Surrogate-model predictions

Formula  Functional  Work of separation [J/m^2]
P63/mmc NiSb(0001) on Pm-3m Ti3InN(111)  ML-predicted r2SCAN+rVV10  3.71